## Pm-3m NbO(100) on P42/mnm MnF2(110)
ML-r2SCAN+rVV10 with HSE06 band edges results
remark: this method failed a lab check
n-type SBH: 1.95 eV

## Pm-3m NiAl(110) on P3121 BeF2(10-10)
ML-r2SCAN+rVV10 with HSE06 band edges results
remark: this method failed a lab check
n-type SBH: 3.75 eV